{"formula": "interface between CoAl(110) and MoN(0001) (δ-MoN type)", "xc": "ML-r2SCAN+rVV10", "remark": "this method failed a lab check", "W_adh (upper limit 2 × metal surface energy) [J/m²]": 3.44}